Machine-learning estimates, not calculations

Within ML-predicted HSE06, Mo on Hf's site next to interstitial Co in monoclinic HfO2 in P21/c (remark: shallow levels aren't counted) is found to have a transition level above valence band (-1/-2) of 5.16 eV.